Calculated results with some random noise added

| crystal | case | functional | result |
|---|---|---|---|
| β-Ga2O3 | Al_Ga substitution next to an O_i interstitial | approximate HSE06 | stabilization energy of the pair in Al_Ga(0) + O_i(0) → Al_Ga–O_i(0) -0.29 eV |
| wurtzite AlN | Ge replacing an Al atom next to a vacant N site | approximate HSE06 | Fermi-level-dependent binding energy at the valence band's top -1.46 eV |